# Properties predicted by machine learning for materials that may not exist (not calculations)

When Va$_{\mathrm{Pt}}^{×}$ in Rb$_{2}$Co$_{2}$PtTe$_{6}$ (P$\bar{3}$1m) (Pt-rich growth conditions) is calculated with ML-r2SCAN, the formation enthalpy is 2.47 eV.

We ran ML-r²SCAN with HSE06 band edges on RuAl deposited on AlGaN$_{2}$(10$\bar{1}$0) (remark: this method failed a lab check) and found that its barrier height Φ$_{Bn}$ is 2.07 eV.

We ran ML-r2SCAN on HfMo$_{2}$O$_{8}$ (hafnium molybdate) (C2/c) and found that its isotropic average of the lattice thermal conductivity tensor at 300 K without isotopic disorder (phonon Boltzmann equation, r2SCAN meta-GGA) is 2.52 W m-1 K-1.

We ran ML-HSE06 on O on As's site in BaMg5As4 (P-3m1) (remark: further charges may be stable) and found that its (+/0) charge transition level above the VBM is 1.37 eV.

When the (010) surface of TiSb (Cmcm) is calculated with ML-RPBE, the ΔE_O (RPBE) is -2.45 eV.

When Sn₂Pd₂Ce (P4/nmm, No. 129) is calculated with ML-r2SCAN, the formation energy from the elements is -0.79 eV/atom.

We ran ML-r²SCAN+rVV10 with HSE06 band edges on Ga(010) bonded to MgO(110) and found that its barrier height Φ$_{Bn}$ is 2.72 eV.

We ran ML-r²SCAN+rVV10 on a-Zr-P-B-O (cation ratio Zr:P:B = 68:20:12) (remark: a learned potential made the glass) and found that its Young's modulus is 102 GPa.